# Approximate values from a learned model for materials that may not exist

According to ML-DFT (r2SCAN), the (10-2) surface of Mg1 O10 Pb2 Ta2 Zr1 [P-1] has a surface formation energy of 0.8 J/m^2.